Rough figures, taken from calculations and perturbed at random

Crystal; System; Theory; Trap level Et − Ev (3−/2−) [eV]
monoclinic hafnia; niobium-tin pair (NbHf–SnHf); approximate HSE06; 4.54